Estimated by a model fitted to DFT

formula; method; remark; W_sep [J/m2]
P6422 TaSi2(0001) on P4/mmm CuAu(101); ML-r²SCAN+rVV10; -; 3
Fm-3m Rh(111) on I-42d AgAlTe2(103); ML-r²SCAN+rVV10; this method failed a lab check: work of separation; 2.37
P-6m2 NbN(10-10) on Cmcm FeAl6(100); ML-r²SCAN+rVV10; -; 2.32
Pm-3m MgPd(110) on Pnma Ca2Ge(100); ML-r²SCAN+rVV10; this method failed a lab check: work of separation; 1.29
trigonal Li2CeP2(0001) grown on hexagonal Li3P(0001); ML-r²SCAN+rVV10; -; 1.09
interface between Ce(111) and molybdenum disilicide-type WSi2(110); ML-r²SCAN+rVV10; this method has passed no lab check, and failed one on pairs that react; 3.08
monoclinic ZnWO4(010) grown on cubic PbSe(100); ML-r²SCAN+rVV10; -; 0.48
hexagonal Tl(10-11) grown on trigonal Li2CeP2(0001); ML-r²SCAN+rVV10; this method failed a lab check: work of separation; 0.6
cubic Sr3SnO(100) grown on cubic VIr3(100); ML-r²SCAN+rVV10; -; 2.8
tetragonal IrO2(100) grown on cubic K2O(110); ML-r²SCAN+rVV10; this method failed a lab check: work of separation; 2.09
trigonal Li2CeN2(0001) grown on orthorhombic Rb2PtS2(011); ML-r²SCAN+rVV10; -; 0.48
hexagonal Er(10-10) grown on monoclinic Gd3BiO3(001); ML-r²SCAN+rVV10; this method failed a lab check: work of separation; 2.16
hexagonal Er(0001) grown on hexagonal Mo2GaC(10-12); ML-r²SCAN+rVV10; -; 3.71
interface between Al3Sc(111) and rock salt-type VN(001); ML-r²SCAN+rVV10; this method has passed no lab check, and failed one on pairs that react; 1.87
cubic Ir(110) grown on orthorhombic Sr2Si(001); ML-r²SCAN+rVV10; this method failed a lab check: work of separation; 3.19
tetragonal Sn(101) grown on trigonal Ni2In3(0001); ML-r²SCAN+rVV10; -; 1.54